At the ML-DFT (r2SCAN) level, Sc<sub>2</sub>GeSb (Cmcm) shows a shear modulus of elasticity of 44.0 GPa. At the ML-DFT (r2SCAN) level, Cs<sub>3</sub>Ru<sub>2</sub>O<sub>9</sub> (P6<sub>3</sub>/mmc) shows a shear modulus of elasticity of 10.1 GPa.